Estimated by a model fitted to DFT

Q: What does ML-estimated HSE06 give for a nearest-neighbor pair of a La atom occupying a Hf site and substitutional As on the O sublattice in monoclinic HfO2 (P21/c)?
A: The binding energy (positive if they attract) (As_O(+2) + La_Hf(-1) → As_O–La_Hf(+1)) is 1.07 eV.

Q: What does estimated HSE06 give for the nearest-neighbour configuration of substitutional Fe on the Ga site and the Y-on-Ga substitution in wurtzite GaN?
A: The Fermi-level-dependent binding energy at the conduction band's bottom is 0.13 eV.

Task: estimate the ML-HSE06 result for N occupying one C site paired with a single Sb atom replacing Si at nearest-neighbour distance in 4H-SiC.
Answer: binding energy (attraction positive) for N_C(+1) + Sb_Si(+1) + 2 e⁻ → N_C–Sb_Si(0) 1.23 eV

Task: estimate the ML-HSE06 result for the nearest-neighbour configuration of substitutional W on the Zr site and Sc substituting for Zr in monoclinic ZrO2 (P21/c).
Answer: complex binding energy for total charge 0 0.31 eV

Task: estimate the surrogate HSE06 result for an iron atom at an interstitial site beside selenium substituting for silicon in silicon.
Answer: E_B (neutral) 0.57 eV

Q: What does ML-HSE06 give for Li on Al's site next to interstitial Mn in α-Al2O3?
A: The binding energy (positive if they attract) (Li_Al(-2) + Mn_i(+1) → Li_Al–Mn_i(-1)) is 1.51 eV.